Every entry in this file is a machine-learned estimate of what the listed functional would return, not a calculated or measured result. Some random noise has been added.

In ML-predicted HSE06 hybrid DFT, the binding energy for neutral pair from neutral constituents (positive if bound) associated with vanadium on Ge's site next to interstitial Cr in diamond-cubic Ge (Fd-3m) is about 1.99 eV.
Modelling a defect pair of Cd incorporated on the Si sublattice and Au incorporated on the Ge sublattice (Cd_Si–Au_Ge) in zinc blende SiGe (an ordered alloy) with ML-predicted HSE06 hybrid DFT, one finds that the E_b for neutral pair from neutral constituents (positive = bound) is 1.14 eV.
The ML-predicted HSE06 hybrid DFT functional places the complex binding energy (neutral pair from neutral constituents, positive means attraction) for the Ru–Sn complex (Ru_i–Sn_Si) in diamond cubic Si at -0.2 eV.
Note on interstitial Au adjacent to substitutional Be in α-germanium: E_bind (neutral pair from neutral constituents, energy cost of separating the pair) with ML-predicted HSE06 hybrid DFT is 1.27 eV.
Note on a W–Bi defect pair (W$_{\mathrm{Ge}}$–Bi$_{\mathrm{Ge}}$) in Ge: complex binding energy (isolated defects minus complex) for neutral defects with ML-predicted HSE06 hybrid DFT is about 1.1 eV.
Result for a cluster of two C and one Bi substituted next to a vacancy in Ge (remark: all defects neutral), ML-predicted HSE06 hybrid DFT level, total binding energy: 2.5 eV.
Turning to N on Si's site next to interstitial Co in zinc-blende SiGe (F-43m, an ordered alloy), the ML-predicted HSE06 hybrid DFT E_b for neutral defects (> 0 is attractive) amounts to 1.6 eV.
In ML-predicted HSE06 hybrid DFT, the cumulative binding energy associated with the Be2SeV cluster in Si-I (remark: all defects neutral) is 5.8 eV.
In ML-predicted HSE06 hybrid DFT, the complex binding energy for neutral pair from neutral constituents (energy cost of separating the pair) associated with an interstitial W atom next to an interstitial vanadium atom in diamond cubic Si (Fd3̄m) is 0.9 eV.
[ML-predicted HSE06 hybrid DFT] The trap binding energy (last interstitial only, all species neutral, positive if trapped) for a single copper interstitial attached to the vacancy-dopant cluster Ga3V in diamond-cubic Ge (Fd-3m) is 2.9 eV.
At the ML-predicted HSE06 hybrid DFT level, the pair binding energy (positive = bound) for neutral defects for interstitial Al next to interstitial Na in zinc-blende SiGe (F-43m, an ordered alloy) is 0.8 eV.
The ML-predicted HSE06 hybrid DFT number for the binding energy of the complex (positive = bound) for neutral defects of the (O_Si–Mg_Si) defect complex in Si is 2.7 eV.
Based on ML-predicted HSE06 hybrid DFT, the pair binding energy for neutral pair from neutral constituents (positive means attraction) for the complex formed by a Zn interstitial and substitutional Cd in Si is estimated at 2.0 eV.
The predicted pairing energy (neutral pair from neutral constituents, energy released on pairing) for S on Si's site next to Se on Si's site in zinc-blende SiGe (F-43m, an ordered alloy), using ML-predicted HSE06 hybrid DFT, is 0.45 eV.
Result for diamond-cubic Ge (Fd-3m) containing the palladium interstitial attached to a vacancy with two N on neighbouring lattice sites, ML-predicted HSE06 hybrid DFT level, trapping energy (energy released when the neutral cluster binds one more neutral interstitial): 2.55 eV.
